Estimated by a model fitted to DFT

Calculations on hexagonal AuSn (10-10) on top of cubic PtP2 (100) with estimated r2SCAN+rVV10 (remark: this method failed a lab check: work of separation) yield a work of separation of 1.63 J/m².
With estimated r2SCAN+rVV10, we obtain for Fm-3m Ir(100) on R-3c NdAlO3(01-12) (remark: this method failed a lab check: work of separation) a work of separation of 1.77 J/m².
With estimated r2SCAN+rVV10, we obtain for cubic YSe (100) on top of cubic ScSb (100) a work of separation of 1.41 J/m².
Calculations on Re (0001) deposited on LaGaO3 (100) with estimated r2SCAN+rVV10 (remark: this method failed a lab check: a work of adhesion's change between two substrates) yield a work of separation of 1.76 J/m².
With estimated r2SCAN+rVV10, we obtain for Bi (0001) deposited on MoN (10−11) (remark: this method has passed no lab check, and failed one on pairs that react) a work of separation of 1.39 J/m².
With estimated r2SCAN+rVV10, we obtain for trigonal IrGe4 (10-11) on top of cubic LaTe (100) a work of separation of 1.57 J/m².
With estimated r2SCAN+rVV10, we obtain for tetragonal HfH2 (101) on top of loellingite FeAs2 (010) (remark: this method failed a lab check: work of separation) a work of separation of 2 J/m².
Calculations on SiO2 (001) [P41212] on top of cubic BAs (100) with estimated r2SCAN+rVV10 yield a work of separation of 2.29 J/m².
With estimated r2SCAN+rVV10, we obtain for hexagonal Ta3AlC2 (0001) on top of orthorhombic ZrSi (111) a work of separation of 4.35 J/m².
Calculations on AuCu3-type TmIn3 (100) on top of hexagonal Ru2B3 (10-12) with estimated r2SCAN+rVV10 yield a work of separation of 3.24 J/m².
Calculations on Mg (0001) deposited on Y-terminated YB2 (0001) with estimated r2SCAN+rVV10 (remark: this method has passed no lab check, and failed one on pairs that react) yield a work of separation of 1.63 J/m².
Calculations on hexagonal NdGa2 (10-11) on top of orthorhombic SrHfO3 (001) with estimated r2SCAN+rVV10 (remark: this method failed a lab check: work of separation) yield a work of separation of 1.66 J/m².
Calculations on C15 MgCu2 (100) on top of trigonal SrMg2N2 (10-11) with estimated r2SCAN+rVV10 (remark: this method failed a lab check: work of separation) yield a work of separation of 1.34 J/m².
Calculations on Cu3Au-type PaIr3 (110) on top of hexagonal WC (10-10) with estimated r2SCAN+rVV10 yield a work of separation of 4.88 J/m².
With estimated r2SCAN+rVV10, we obtain for hexagonal Dy (10-10) on top of hexagonal Cr2AlC (0001) a work of separation of 3.37 J/m².
With estimated r2SCAN+rVV10, we obtain for orthorhombic Ti3B4 (001) on top of γ′-Cu3Al (100) a work of separation of 3.04 J/m².
With estimated r2SCAN+rVV10, we obtain for AlB2-type YSi2 (10-11) on top of orthorhombic BaTiO3 (010) (remark: this method failed a lab check: work of separation) a work of separation of 1.26 J/m².
With estimated r2SCAN+rVV10, we obtain for Pnma TiSi(001) on P63/mmc Tm(10-11) a work of separation of 3.07 J/m².
With estimated r2SCAN+rVV10, we obtain for bcc Li (110) on top of orthorhombic Ba2ZnAs2 (110) (remark: this method failed a lab check: work of separation) a work of separation of 0.8 J/m².
Calculations on monoclinic CoGe (100) on top of orthorhombic CoGe2 (111) with estimated r2SCAN+rVV10 yield a work of separation of 2.44 J/m².
Calculations on C2/m Ni3Sn4(001) on P63/mmc Hf3Al3C5(0001) with estimated r2SCAN+rVV10 yield a work of separation of 2.49 J/m².
Calculations on rhombohedral Zr3O (10-11) on top of hexagonal YB2 (10-11) with estimated r2SCAN+rVV10 yield a work of separation of 2.76 J/m².
With estimated r2SCAN+rVV10, we obtain for Fm-3m Co2MnGe(110) on P63/m Si3N4(10-10) (remark: this method failed a lab check: work of separation) a work of separation of 2.55 J/m².
Calculations on Pt(111) on BaF2(110) (fluorite structure) with estimated r2SCAN+rVV10 (remark: this method failed a lab check: a work of adhesion's change between two substrates) yield a work of separation of 0.49 J/m².
Calculations on Cmcm SnSe(010) on F-43m CdTe(100) with estimated r2SCAN+rVV10 yield a work of separation of 0.39 J/m².
Calculations on R-3m Sr3V2O8(01-12) on F-43m ZnS(110) with estimated r2SCAN+rVV10 yield a work of separation of 1.02 J/m².
Calculations on fluorite-type NiSi2 (111) on top of cubic C (111) with estimated r2SCAN+rVV10 (remark: this method failed a lab check: work of separation) yield a work of separation of 4.03 J/m².
With estimated r2SCAN+rVV10, we obtain for α-Ti3AlC2 (0001) on top of hexagonal YB2 (10-11) a work of separation of 3.12 J/m².
Calculations on tetragonal Y2BiO2 (101) on top of rhombohedral KDyS2 (0001) with estimated r2SCAN+rVV10 (remark: this method failed a lab check: work of separation) yield a work of separation of 0.91 J/m².
Calculations on hexagonal MnSb (10-10) on top of tetragonal AlInAs2 (001) [zincblende (100)] with estimated r2SCAN+rVV10 (remark: this method failed a lab check: work of separation) yield a work of separation of 0.89 J/m².
Calculations on cubic ScPt (110) on top of cubic AuZn (110) with estimated r2SCAN+rVV10 yield a work of separation of 2.64 J/m².
Calculations on Pm-3m TiIr3(111) on R-3m PtTe(0001) with estimated r2SCAN+rVV10 yield a work of separation of 2.05 J/m².